Machine-learning estimates, not calculations

According to estimated r2SCAN+rVV10, Ru5Si3(110) [Pbam]/NaInSe2(01-12) [R-3m] (remark: this method failed a lab check: work of separation) has a work of separation W_sep of 1.47 J/m2.
According to estimated r2SCAN+rVV10, Fm-3m VN(100) on Pnma Mg2SiO4(101) (remark: this method failed a lab check: work of separation) has a work of separation W_sep of 1.3 J/m2.
At the estimated r2SCAN+rVV10 level, Pb(001)/TiB(210) (FeB type) (remark: this method has passed no lab check, and failed one on pairs that react) shows a work of separation W_sep of 1.84 J/m2.
According to estimated r2SCAN+rVV10, P-6m2 WN(0001) on R-3c AlF3(01-12) (remark: this method failed a lab check: work of separation) has a work of separation W_sep of 0.61 J/m2.
At the estimated r2SCAN+rVV10 level, P2/c ScNbO4(110) on Pna21 MgSiN2(010) shows a work of separation W_sep of 1.9 J/m2.
At the estimated r2SCAN+rVV10 level, Tc(0001) [P63/mmc]/MnPt(001) [P4/mmm] shows a work of separation W_sep of 4.52 J/m2.
According to estimated r2SCAN+rVV10, TiSb2(101) [I4/mcm]/BaAu2P4(001) [Fddd] (remark: this method failed a lab check: work of separation) has a work of separation W_sep of 1.69 J/m2.
According to estimated r2SCAN+rVV10, ZrNi3(10-10) [P63/mmc]/Ag2BaGeS4(100) [I-42m] (remark: this method failed a lab check: work of separation) has a work of separation W_sep of 1.98 J/m2.
At the estimated r2SCAN+rVV10 level, SrHg(100) [Pm-3m]/LaRu2(100) [Fd-3m] shows a work of separation W_sep of 2.3 J/m2.
According to estimated r2SCAN+rVV10, Zr5Si3(10-10) [P63/mcm]/Co2MnGe(110) [Fm-3m] has a work of separation W_sep of 3.93 J/m2.
At the estimated r2SCAN+rVV10 level, I4/mmm TiAl3(001) on Cmcm ScGe(111) shows a work of separation W_sep of 2.53 J/m2.
According to estimated r2SCAN+rVV10, BaTiO3(100) [Amm2]/Si(111) [Fd-3m] has a work of separation W_sep of 1.96 J/m2.
At the estimated r2SCAN+rVV10 level, In(110) [I4/mmm]/BaSiO3(001) [P212121] (remark: this method failed a lab check: work of separation) shows a work of separation W_sep of 0.54 J/m2.
At the estimated r2SCAN+rVV10 level, Ag2ZnSnS4(001) [I-42m]/Na2HgO2(001) [I4/mmm] shows a work of separation W_sep of 0.54 J/m2.
According to estimated r2SCAN+rVV10, CaTi2O4(001) [Cmcm]/HfW2(111) [Fd-3m] has a work of separation W_sep of 2.95 J/m2.
At the estimated r2SCAN+rVV10 level, Ni(001) on Si-ended V3Si(111) (A15 structure) (remark: this method has passed no lab check, and failed one on pairs that react) shows a work of separation W_sep of 4.59 J/m2.
At the estimated r2SCAN+rVV10 level, Cu(111) [Fm-3m]/Ba3SnO(111) [Pm-3m] shows a work of separation W_sep of 1.93 J/m2.
At the estimated r2SCAN+rVV10 level, CdGeAs2(110) [I-42d]/UO3(110) [Pm-3m] shows a work of separation W_sep of 1.04 J/m2.
According to estimated r2SCAN+rVV10, Ga(010)/SrVO3(110) (cubic perovskite type) (remark: this method has passed no lab check, and failed one on pairs that react) has a work of separation W_sep of 0.99 J/m2.
According to estimated r2SCAN+rVV10, AcOCl(001) [P4/nmm]/CaZn2As2(0001) [P-3m1] has a work of separation W_sep of 0.28 J/m2.
At the estimated r2SCAN+rVV10 level, HfSe3(001) [P21/m]/BaSrTi2O6(110) [I4mm] [perovskite (100)] shows a work of separation W_sep of 0.49 J/m2.
At the estimated r2SCAN+rVV10 level, CeO2(111) [Fm-3m]/ZnS(111)A [F-43m] shows a work of separation W_sep of 0.96 J/m2.
At the estimated r2SCAN+rVV10 level, Au(110) [Fm-3m]/Ba2ZrO4(110) [I4/mmm] (remark: this method failed a lab check: work of separation) shows a work of separation W_sep of 0.94 J/m2.
According to estimated r2SCAN+rVV10, Pb(001)/SiO2(001) (α-cristobalite structure) (remark: this method failed a lab check: a work of adhesion's change between two substrates) has a work of separation W_sep of 0.8 J/m2.
At the estimated r2SCAN+rVV10 level, AgMg(110) on Ta-ended Ta2AlC(0001) (211 MAX structure) (remark: this method has passed no lab check, and failed one on pairs that react) shows a work of separation W_sep of 3.22 J/m2.
According to estimated r2SCAN+rVV10, P-62m Pd2Ge(10-10) on I4/mmm Na2HgO2(001) (remark: this method failed a lab check: work of separation) has a work of separation W_sep of 0.86 J/m2.
At the estimated r2SCAN+rVV10 level, Ta2Ni(110) [I4/mcm]/HfIr3(111) [Pm-3m] shows a work of separation W_sep of 5.77 J/m2.
According to estimated r2SCAN+rVV10, Ti5Si3(0001) [P63/mcm]/Rb2S3(110) [Cmc21] (remark: this method failed a lab check: work of separation) has a work of separation W_sep of 2.75 J/m2.
At the estimated r2SCAN+rVV10 level, TiTe2(0001) [P-3m1]/LaSn3(100) [Pm-3m] shows a work of separation W_sep of 1.1 J/m2.
At the estimated r2SCAN+rVV10 level, MnAs(10-11) [P63/mmc]/Nb3Sn(111) [Pm-3n] shows a work of separation W_sep of 2.94 J/m2.
According to estimated r2SCAN+rVV10, Mo2GaC(10-12) [P63/mmc]/HfS2(0001) [P-3m1] (remark: this method failed a lab check: work of separation) has a work of separation W_sep of 1.06 J/m2.
At the estimated r2SCAN+rVV10 level, R3m MoS2(0001) on R-3 In6WO12(0001) shows a work of separation W_sep of 0.38 J/m2.